VMgPt2Al2 (space group P-3m1) was studied in ML-DFT (r2SCAN), where its shear modulus equals 62 GPa.